A fitted model's guesses for real and hypothetical materials (not first-principles results).

We ran ML-r2SCAN+U shifted to the HSE06 gap on Cu2PuBr6 (P2_1/c) and found that its optical anisotropy Δn (589 nm) is 0.57.

We ran ML-r2SCAN+rVV10 shifted to the HSE06 gap on ZrSe2As (P21/m) and found that its optical anisotropy Δn (589 nm) is 0.89.

When CaMg3Ag12Te3C4O22 (C2) is calculated with ML-r2SCAN shifted to the HSE06 gap, the optical anisotropy Δn (589 nm) is 0.182.

When Mn3Ta2Sn(PO4)6 (P1) is calculated with ML-r2SCAN+U shifted to the HSE06 gap, the optical anisotropy Δn (589 nm) is 0.140.

When melilite-type Ba2ZnGe2O7 is calculated with ML-r2SCAN shifted to the HSE06 gap, the optical anisotropy Δn (589 nm) is 0.0195.

When Ca3Al8OsO16 (P1) is calculated with ML-r2SCAN shifted to the HSE06 gap, the optical anisotropy Δn (589 nm) is 0.0240.

When Ba3B2(SeO3)6 (R-3c) is calculated with ML-r2SCAN shifted to the HSE06 gap, the optical anisotropy Δn (589 nm) is 0.093.

We ran ML-r2SCAN shifted to the HSE06 gap on Ag2HfS3 (Cmce) and found that its optical anisotropy Δn (589 nm) is 0.251.

We ran ML-r2SCAN shifted to the HSE06 gap on BaCuScSeS2 (Cmcm) and found that its optical anisotropy Δn (589 nm) is 0.210.

We ran ML-r2SCAN shifted to the HSE06 gap on NaCa(BH4)3 (P21/c) and found that its optical anisotropy Δn (589 nm) is 0.0103.

We ran ML-r2SCAN+rVV10 shifted to the HSE06 gap on CsAg2PSe4 (I222) and found that its optical anisotropy Δn (589 nm) is 0.222.

When Au3(AsO4)2 (P2_1/c) is calculated with ML-r2SCAN shifted to the HSE06 gap, the optical anisotropy Δn (589 nm) is 0.88.

When La5Si2BO13 (Pm) is calculated with ML-r2SCAN shifted to the HSE06 gap, the optical anisotropy Δn (589 nm) is 0.0244.

When TiFe4Cu2Cl15 (Cc) is calculated with ML-r2SCAN+U+rVV10 shifted to the HSE06 gap, the optical anisotropy Δn (589 nm) is 0.47.

We ran ML-r2SCAN+rVV10 shifted to the HSE06 gap on Cr8H10Br14O4 (P1) and found that its optical anisotropy Δn (589 nm) is 0.109.

We ran ML-r2SCAN+rVV10 shifted to the HSE06 gap on PrLuO3 (Cmcm) and found that its optical anisotropy Δn (589 nm) is 0.056.

When Cd2AsAu4O4F11 (P-1) is calculated with ML-r2SCAN shifted to the HSE06 gap, the optical anisotropy Δn (589 nm) is 0.63.

We ran ML-r2SCAN+U shifted to the HSE06 gap on Cs6K2SrV3O4F16 (R-3m) and found that its optical anisotropy Δn (589 nm) is 0.048.

When C3H4KN3OS3 (P-1) is calculated with ML-r2SCAN+rVV10 shifted to the HSE06 gap, the optical anisotropy Δn (589 nm) is 0.66.

We ran ML-r2SCAN+rVV10 shifted to the HSE06 gap on RaBa2S3 (P-3m1) and found that its optical anisotropy Δn (589 nm) is 0.0067.

We ran an ML model of an independent-particle absorption spectrum (r2SCAN+rVV10, shifted to HSE06's gap) on SbON (P2_1/c) and found that its optical anisotropy Δn (589 nm) is 0.28.

When LaCr(BO3)2 (R-3) is calculated with ML-r2SCAN+U shifted to the HSE06 gap, the optical anisotropy Δn (589 nm) is 0.068.

We ran ML-r2SCAN shifted to the HSE06 gap on cesium tantalate (P4mm) and found that its optical anisotropy Δn (589 nm) is 0.090.

We ran ML-r2SCAN+rVV10 shifted to the HSE06 gap on Cs6US6 (R-3) and found that its optical anisotropy Δn (589 nm) is 0.033.